Estimated by a model fitted to DFT

Formula, Functional, Remark, Work of separation W_sep [J/m²]
cubic SrCl2(111)/hexagonal Na3P(0001) interface, ML-estimated r2SCAN+rVV10, -, 0.44
hexagonal Tl(10-11)/trigonal Ag2F(01-11) interface, ML-estimated r2SCAN+rVV10, -, 1.12
Fm-3m PaAs(100) on Fm-3m Cu(110), ML-estimated r2SCAN+rVV10, -, 2.19
tetragonal MnAl(001)/cubic CdS(100) interface, ML-estimated r2SCAN+rVV10, this method failed a lab check: work of separation, 1.9
cubic Fe(110)/orthorhombic CaSO4(100) interface, ML-estimated r2SCAN+rVV10, this method failed a lab check: work of separation, 0.58
V(110)–MgTiO3(0001) (ilmenite structure) interface, ML-estimated r2SCAN+rVV10, this method failed a lab check: a work of adhesion's change between two substrates, 2.13
cubic CuS2(100)/monoclinic Pb2O3(10-1) interface, ML-estimated r2SCAN+rVV10, this method failed a lab check: work of separation, 0.55
P4/mmm CuAu(001) on R-3m AgScO2(01-12), ML-estimated r2SCAN+rVV10, this method failed a lab check: work of separation, 1.73
orthorhombic ZrSi(010)/cubic Ni(100) interface, ML-estimated r2SCAN+rVV10, -, 4.07
tetragonal SrZnF4(001)/cubic KMgH3(100) interface, ML-estimated r2SCAN+rVV10, -, 0.58
cubic Fe(110)/orthorhombic BaBr2(001) interface, ML-estimated r2SCAN+rVV10, this method failed a lab check: work of separation, 0.66
Pb(001)–CaF2(111) (fluorite structure) interface, ML-estimated r2SCAN+rVV10, this method failed a lab check: a work of adhesion's change between two substrates, 0.27
trigonal HfTe2(0001)/cubic Pt(111) interface, ML-estimated r2SCAN+rVV10, -, 1.23
P21/m TaSe3(001) on Pm-3m CuAu3(100), ML-estimated r2SCAN+rVV10, -, 1.24
monoclinic ZrSe3(001)/cubic CdSe(110) interface, ML-estimated r2SCAN+rVV10, -, 0.23
tetragonal BaTiO3(100)/orthorhombic SrBi2Ta2O9(100) interface, ML-estimated r2SCAN+rVV10, -, 1.63
rhombohedral Y2C(0001)/cubic TmAu(111) interface, ML-estimated r2SCAN+rVV10, -, 2.24
cubic CuAu3(111)/trigonal BaZnO2(0001) interface, ML-estimated r2SCAN+rVV10, this method failed a lab check: work of separation, 0.93
CuZn(110)–Mo-ended MoB2(0001) (rhombohedral MoB2 structure) interface, ML-estimated r2SCAN+rVV10, "this method has passed no lab check, and failed one on pairs that react", 3.91
cubic ZrW2(100)/tetragonal MgSiAs2(001) interface, ML-estimated r2SCAN+rVV10, this method failed a lab check: work of separation, 3.39
cubic SrMg(110)/tetragonal TaMoN(001) interface, ML-estimated r2SCAN+rVV10, -, 1.51
cubic KMgH3(100)/tetragonal PbTiO3(100) interface, ML-estimated r2SCAN+rVV10, -, 0.95
hexagonal Ta5N6(0001)/TaN(10-10) (P-62m) interface, ML-estimated r2SCAN+rVV10, -, 3.54
cubic TaN(100)/tetragonal TeO2(101) interface, ML-estimated r2SCAN+rVV10, this method failed a lab check: work of separation, 2.24